# Neural-network predictions for possibly hypothetical materials

With ML-hybrid DFT (HSE06), we obtain for CdAg4Sn2Te4S3 (Cc) a predicted band gap of 0.87 eV.